Values estimated by a neural network for real and hypothetical materials (not calculations)

With ML-r2SCAN, we obtain for ZnPo [F-43m] an ε(0) of 15.3.
Calculations on NaNd(PO4)F [C2/m] with ML-r2SCAN yield an ε(0) of 10.7.
Calculations on Li2AgSbSe4 [I-42m] with ML-r2SCAN and r2SCAN+rVV10 yield an ε(0) of 9.1.
With ML-r2SCAN and r2SCAN+rVV10, we obtain for MgCdZnAs2 [P21/m] an ε(0) of 29.2.
With ML-r2SCAN, we obtain for Cs2Cr4O13 [P21/c] an ε(0) of 6.34.
With ML-r2SCANh, we obtain for Ca11InP9 [C2/c] an ε(0) of 18.2.
Calculations on Hg3Rh2O6 [P1] with ML-HSE06 yield an ε(0) of 12.2.
Calculations on PuTh7O16 [R-3m] with ML-r2SCAN yield an ε(0) of 20.3.
Calculations on B22P3Se4 [P-3m1] with ML-r2SCAN and r2SCAN+rVV10 yield an ε(0) of 6.6.
Calculations on SrPtTeO6 [P312] with ML-r2SCAN yield an ε(0) of 8.9.
With ML-r2SCAN, we obtain for Mg2Si5O12 [P2/c] an ε(0) of 5.13.
With ML-r2SCAN, we obtain for Y2ScNbO7 [C2/m] an ε(0) of 38.6.